Estimated by a model fitted to DFT

{"formula": "cubic CaO (100)/tetragonal Sr3Ti2O7 (001) stack", "xc": "estimated r2SCAN+rVV10", "work of separation [J/m2]": 0.63}
{"formula": "cubic CoAl (110)/fluorite-type NiSi2 (110) stack", "xc": "estimated r2SCAN+rVV10", "work of separation [J/m2]": 4.16}
{"formula": "Cmcm ZrSi2(010) on P63/mmc Hf(0001)", "xc": "estimated r2SCAN+rVV10", "work of separation [J/m2]": 4.61}
{"formula": "P6222 TaGe2(10-11) on P21 HfZrO4(001) [ferroelectric hafnia (100)]", "xc": "estimated r2SCAN+rVV10", "remark": "this method failed a lab check: work of separation", "work of separation [J/m2]": 1.26}
{"formula": "orthorhombic BaPbO3 (121)/tetragonal SrHBr (001) stack", "xc": "estimated r2SCAN+rVV10", "work of separation [J/m2]": 0.5}
{"formula": "cubic AcH2 (110)/hexagonal TaSi2 (0001) stack", "xc": "estimated r2SCAN+rVV10", "work of separation [J/m2]": 1.94}
{"formula": "fcc Ni (111)/monoclinic TiO (20-1) stack", "xc": "estimated r2SCAN+rVV10", "work of separation [J/m2]": 3.61}
{"formula": "C2/m CoGe(001) on Fm-3m CdF2(111)", "xc": "estimated r2SCAN+rVV10", "remark": "this method failed a lab check: work of separation", "work of separation [J/m2]": 1.07}
{"formula": "CuZn (110)/B-ended MoB2 (0001) interface", "xc": "estimated r2SCAN+rVV10", "remark": "this method has passed no lab check, and failed one on pairs that react", "work of separation [J/m2]": 2.86}
{"formula": "cubic ZrRu (100)/PbFCl-type LaSF (001) stack", "xc": "estimated r2SCAN+rVV10", "remark": "this method failed a lab check: work of separation", "work of separation [J/m2]": 2.15}
{"formula": "hexagonal Ti3Se4 (10-10)/monoclinic ZrS3 (001) stack", "xc": "estimated r2SCAN+rVV10", "remark": "this method failed a lab check: work of separation", "work of separation [J/m2]": 1.13}
{"formula": "Cmcm Hf3AlN(021) on C2/c ZnSiO3(110)", "xc": "estimated r2SCAN+rVV10", "remark": "this method failed a lab check: work of separation", "work of separation [J/m2]": 2.27}
{"formula": "P4/mmm TaRu(111) on Fd-3m YPt2(110)", "xc": "estimated r2SCAN+rVV10", "work of separation [J/m2]": 4.34}
{"formula": "marcasite-type NiSb2 (101)/xenotime TbPO4 (110) stack", "xc": "estimated r2SCAN+rVV10", "remark": "this method failed a lab check: work of separation", "work of separation [J/m2]": 0.36}
{"formula": "Ta(110) on Al-ended AlB2(0001) (aluminium diboride structure)", "xc": "estimated r2SCAN+rVV10", "remark": "this method has passed no lab check, and failed one on pairs that react", "work of separation [J/m2]": 4.55}
{"formula": "cubic SrTiO3 (110)/rock-salt LiF (100) stack", "xc": "estimated r2SCAN+rVV10", "work of separation [J/m2]": 0.4}
{"formula": "cubic HfO2 (111)/InSe (0001) [P6_3/mmc] stack", "xc": "estimated r2SCAN+rVV10", "work of separation [J/m2]": 0.24}
{"formula": "I4/mmm Ba2HfS4(001) on P42/mnm TiO2(110)", "xc": "estimated r2SCAN+rVV10", "work of separation [J/m2]": 0.61}
{"formula": "orthorhombic Nb2C (100)/AlB2-type YSi2 (10-11) stack", "xc": "estimated r2SCAN+rVV10", "work of separation [J/m2]": 2.81}